To the reader: each result here is what a machine-learned model estimates the named functional would give, not a calculation or measurement. Some random noise has been added.

The relaxed separation energy per unit area for Cr(110) on La2O3(0001) (A-type sesquioxide structure) with O at an areal density of 4.7 nm^-2 between them (remark: not checked against measurements), according to estimated r2SCAN, is about 1.5 J/m2.
For the Co(0001)-on-tetragonal zirconia-type ZrO2(101) interface carrying 8.8e14 atoms/cm² of B (remark: not checked against measurements), estimated r2SCAN gives the separation energy per unit area (after relaxation, impurity kept on the side that minimizes the energy) as 2.0 J/m2.
With the estimated r2SCAN functional, the segregation energy per dopant atom for Bi on a host lattice site at the junction of Er5Si3 and Ge(111) (remark: an idealized interface) works out to -2.5 eV.
We consider a pair of adjacent defects in silicon comprising N on the Si sublattice and the N interstitial, for which the estimated HSE06 pair stabilization energy (energy saved by combining two neutral defects into a neutral complex) is about 2.01 eV.
Next is an interstitial N atom located at the Si(001)/amorphous Y0.6B0.4O1.5 boundary (remark: an idealized interface; a learned potential made the glass), where estimated r2SCAN puts the solute segregation energy (energy with the dopant at its preferred interface site less that with it in the semiconductor) at -1.3 eV.
For reference, the estimated r2SCAN interfacial work of separation for the interface between K(110) and B-ended CuAl2-type Ta2B(001) containing 6.7 atoms of F per square nanometre (remark: not checked against measurements) is 0.06 J/m².
Question: For an interstitial F atom added to a vacancy whose nearest neighbours include four Sb in silicon, what is the interstitial trapping energy (energy before capture minus energy after, neutral charge states throughout) in estimated HSE06? Answer: 0.53 eV.
This section concerns an extra O atom between lattice sites at the interface between amorphous Hf0.5Zr0.5O1.45N0.36 and Si(001) (remark: an idealized interface; a learned potential made the glass), whose interfacial segregation energy (energy at the preferred interface site, taking the semiconductor interior as zero) in estimated r2SCAN is about -1.7 eV.
Estimated HSE06 neutral complex binding energy for one F atom in an interstitial position and one In atom in place of a host Si atom on neighbouring sites in SiGe, ordered as zinc blende (the real alloy is random): 0.8 eV.
